crystal	symmetry	method	remark	result
a-SiBTaAlOxNy (Si:B:Ta:Al = 61:18:14:7, O:N = 60:40)	-	ML-r2SCAN+rVV10	a learned potential made the glass	density 3.62 g/cm³
amorphous HfSiO4 with a Ba3Ca overlayer	-	ML-r2SCAN meta-GGA	a learned potential made the glass; this method failed a lab check	effective work function 3.62 eV
HgS/Si0.46875Ge0.4375Sn0.09375 heterojunction, (001) orientation, at the in-plane lattice constant of GaAs	-	ML-HSE06 + spin-orbit coupling	this method failed a lab check	hole barrier from the first layer into the second -0.73 eV
C5H6AuClAs2O4	P2, no. 3	ML-r2SCAN+rVV10	-	mean electron effective mass 2.8 electron masses